Estimated by a model fitted to DFT

Fm-3m PbSe(100) on P4/nmm BaHBr(001) was studied in ML-predicted r2SCAN+rVV10, where its work of separation equals 0.51 J/m2.

ZnCN₂(100) [I4̄2d] on top of Bi₂GeO₅(110) [Cmc2₁] was studied in ML-predicted r2SCAN+rVV10, where its work of separation equals 1.14 J/m2.

Within ML-predicted r2SCAN+rVV10, P6/mmm NbB2(0001) on Fm-3m Pt(110) is found to have a work of separation of 5.99 J/m2.

In(101) deposited on rutile-type IrO₂(100) was studied in ML-predicted r2SCAN+rVV10 (remark: this method has passed no lab check, and failed one on pairs that react), where its work of separation equals 2.46 J/m2.

Within ML-predicted r2SCAN+rVV10, Mg(101̄0) [P6₃/mmc] on top of NiTe₂(0001) [P3̄m1] is found to have a work of separation of 1.09 J/m2.

P63/mmc Ti(0001) on P21/m TiS3(001) was studied in ML-predicted r2SCAN+rVV10 (remark: this method failed a lab check: work of separation), where its work of separation equals 3.99 J/m2.

FeNi₃(100) [Pm3̄m] on top of NdSe(100) [Fm3̄m] was studied in ML-predicted r2SCAN+rVV10, where its work of separation equals 2.47 J/m2.

ErMg(100) [Pm3̄m] on top of Ge(100) [Fd3̄m] was studied in ML-predicted r2SCAN+rVV10 (remark: this method failed a lab check: work of separation), where its work of separation equals 2.72 J/m2.